The numbers that follow are not calculations or measurements: all are machine-learned estimates of what the specified method would give. Some random noise has been added.

If ML-predicted DFT (r2SCAN) is used for Bi occupying one Ge site in the interfacial region of Ni2P/Ge(001) (remark: an idealized interface), the resulting interface segregation energy is -1.28 eV.
[ML-predicted DFT (r2SCAN)] The interface segregation energy (lowest-energy interface site minus semiconductor bulk site) for Ru at an interstitial site placed at the Ti (hcp)-on-Si(001) interface (remark: an idealized interface) is -2.18 eV.
ML-predicted DFT (r2SCAN) predicts the best-site segregation energy (interface minus semiconductor interior) for substitutional Si on the Ge site at the Ge(111) face beneath a layer of WNi4 (relaxed from COD 1523560) (remark: an idealized interface) to be about -0.9 eV.
At the ML-predicted DFT (r2SCAN) level, the bulk-to-interface transfer energy (dopant energy at the best interface site minus that in the semiconductor) for YIn3 (relaxed from COD 1539399) on Si(110) with an extra Mo atom between lattice sites at the interface (remark: an idealized interface) is about -1.4 eV.
Modelling the IrSi/SiGe(001) heterointerface hosting substitutional N (remark: an idealized interface) with ML-predicted DFT (r2SCAN), one finds that the dopant segregation energy is -1.6 eV.
In ML-predicted DFT (r2SCAN), the dopant segregation energy (best interface site relative to the semiconductor interior, negative if the interface is preferred) associated with an interface between AuZn and Ge(001) containing the S interstitial (remark: an idealized interface) is -1.97 eV.
Based on ML-predicted DFT (r2SCAN), the best-site segregation energy (interface minus semiconductor interior) for a single Bi atom replacing Si where Tm (hcp) meets SiGe(110) (remark: an idealized interface) is estimated at -1.3 eV.
Modelling a single Zr interstitial at the SiGe(110) face beneath a layer of K (remark: an idealized interface) with ML-predicted DFT (r2SCAN), one finds that the segregation energy (negative when the best interface site is more stable than a site inside the semiconductor) is -2.23 eV.
In ML-predicted DFT (r2SCAN), the best-site segregation energy (interface minus semiconductor interior) associated with a single Se atom replacing Si at the buried interface of Ir-covered Si(111) (remark: an idealized interface) is about -1.5 eV.
The short answer is that the ML-predicted DFT (r2SCAN) best-site segregation energy for the vanadium interstitial placed at the BeAu (relaxed from COD 1510595)-on-Si(111) interface (remark: an idealized interface) is about -1.56 eV.
Within the ML-predicted DFT (r2SCAN) approximation, the best-site segregation energy for the ScNiSi/Si(111) interface with one Se atom in place of a host Si atom (remark: an idealized interface) takes the value -2.4 eV.
Density functional theory with ML-predicted DFT (r2SCAN) puts the segregation energy per dopant atom for an interstitial F atom at the plane of contact between Ta3Sn and Si(110) (remark: an idealized interface) at -1.04 eV.
In the case of the MoAl5/Si(111) heterointerface hosting substitutional Bi (remark: an idealized interface), the interface segregation energy (lowest-energy interface site minus semiconductor bulk site) from ML-predicted DFT (r2SCAN) is -0.7 eV.
ML-predicted DFT (r2SCAN) | interstitial S at the interface that Ge(110) forms with Ir2Si (remark: an idealized interface) | segregation energy per dopant atom | -3.4 eV
The table lists the ML-predicted DFT (r2SCAN) segregation energy (best interface site versus semiconductor bulk, negative values favour pile-up) for an extra Na atom between lattice sites at an interface site in the Ru/Ge(001) stack (remark: an idealized interface) as -1.54 eV.
